To the reader: each result here is what a machine-learned model estimates the named functional would give, not a calculation or measurement. Some random noise has been added.

We consider Cu(001) on FeSi-type CoSi(110) with N at an areal density of 9.2 nm^-2 where the two meet (remark: this method has passed no lab check, and failed one on pairs that react), for which the ML-r2SCAN+rVV10 interfacial work of separation is about 1.7 J/m².
Checked the ML-r2SCAN segregation energy per dopant atom for the Cu interstitial at the junction of Re and Si(001) (remark: an idealized interface) and got -2.3 eV.
The predicted pair binding energy for the 1NN complex of Cd substituting for Si with one Au atom in an interstitial position in hafnon, HfSiO4 (remark: all defects neutral), using ML-HSE06, is 4.0 eV.
The short answer is that the ML-HSE06 pair binding strength (energy by which the neutral pair lies below its separate neutral constituents) for an interstitial Fe atom and Se occupying one Ge site on neighbouring sites in SiGe, ordered as zinc blende (the real alloy is random) is 1.1 eV.
The ML-HSE06 functional places the incremental interstitial binding energy for the complex formed when the Pt_i defect joins a vacant site bordered by one Sb in substitutional positions in Si (Fd-3m) (remark: all defects neutral) at 4.2 eV.
Result for the Be-on-Si substitution at the junction of Y5Ge3 (Mn5Si3 type) and Si(111) (remark: an idealized interface), ML-r2SCAN level, bulk-to-interface segregation energy: -1.9 eV.
The value we adopt for the ML-r2SCAN relaxed work of separation of the Mo(110)/LiF(001) (rock salt structure) interface with H impurities at 3.2e14 cm⁻² (remark: not checked against measurements) is 0.26 J/m2.
For a complex of Sb on the Te sublattice and an extra Ta atom between lattice sites at nearest-neighbour separation in CdTe (F-43m), the defect-pair binding energy (all species neutral, positive for attraction) at the ML-HSE06 level of theory is 2.23 eV.
For an overlayer of Cu(001) on ScB2(10-11) (aluminium diboride structure) with S at a dose of 6.0e14 cm^-2 at the buried interface (remark: not checked against measurements), ML-r2SCAN gives the relaxed work of separation (cost per unit area of detaching the film, with the impurity on the more favourable face) as 0.85 J/m2.
For a system consisting of the ScAl3/Si(110) heterointerface hosting the Pt_i defect (remark: an idealized interface), the ML-r2SCAN segregation energy (negative when the best interface site is more stable than a site inside the semiconductor) is -2.74 eV.
For a system consisting of an interface holding 0.62 ML of Cl between Pt(001) and IrO2(110) (rutile structure) (remark: not checked against measurements), the ML-r2SCAN work of separation (relaxed separated slabs minus the joined interface, per unit area, with the impurity on its preferred side) is 0.62 J/m2.
Q: What is the ML-r2SCAN interfacial segregation energy (energy at the preferred interface site, taking the semiconductor interior as zero) for the F_i defect at the interface between Ti3Au and Si(001) (remark: an idealized interface)? A: -1.5 eV.
Note on an added B atom on top of the layer next to the La-on-W substitution in monolayer WSe2: binding energy (drop in energy from two distant neutral defects to one neutral pair) with ML-HSE06 is 2.2 eV.
Next is a complex of substitutional Si on the O site and the C interstitial at nearest-neighbour separation in wurtzite ZnO (remark: all defects neutral), where ML-HSE06 puts the defect-defect binding energy at 2.25 eV.
ML-r2SCAN puts the segregation energy per atom (most stable interface position minus a position inside the semiconductor) for the W/Ge(110) interface with an extra Mn atom between lattice sites (remark: an idealized interface) at -3.3 eV.
Method: ML-r2SCAN+rVV10; property: relaxed interfacial work of separation; structure: FeB-type ZrSi(210) covered first with 7.3 atoms/nm² of O and then with Al(111) (remark: this method has passed no lab check, and failed one on pairs that react); value: 1.3 J/m².
